These calculated values have been blurred a little, so none is exact

crystal, case, theory, remark, binding energy for E_F pinned at the conduction band's bottom [eV]
monoclinic HfO2, nearest-neighbour pair of the Cu_i defect and Sr occupying one Hf site, approximate HSE06, the host may rearrange around Sr_Hf–Cu_i(-3), 0.5